Crystal, Symmetry, Theory, Result
BaSrTi4O10, C2/m, ML-r2SCAN meta-GGA, conduction-band density-of-states effective mass 2.55 m_0
Ba6GaCu6BO16, Pnma, ML-r2SCAN meta-GGA, λ × ρ0 78 ×10⁻¹⁶ Ω m²
NbAl28Cr2Pd2Pt5, Fmmm, ML-r2SCAN meta-GGA, speed of longitudinal sound waves 6.01 km s⁻¹
MgNi4CoS8 (magnesium nickel cobalt sulfide), I-4, ML-r2SCAN+U, density 4.00 g/cc
"In0.25Ga0.75As0.4375P0.5625/Ga0.8125Al0.1875As, pseudomorphic on GaAs(110)", -, ML-HSE06 with spin–orbit coupling, estimated band gap of Al0.1875Ga0.8125As 1.54 eV
Hf2Ge(112) on top of Ba2CaWO6(112), -, ML-r2SCAN+rVV10, interface dipole potential 0.85 eV
Ti2Zn3Ru2PbO14, Pnnm, ML-r2SCAN and HSE06, high-frequency polarizability α∞ 37.2 Å³ per formula unit
KLaSiS4, P21, ML-r2SCAN+rVV10 and r2SCAN, longitudinal g_max 158 mV m/N